Machine-learning estimates, not calculations

With ML-r2SCAN+rVV10, we obtain for hexagonal La(0001) on a MnPd(101) substrate an interface separation energy of 2.81 J m⁻².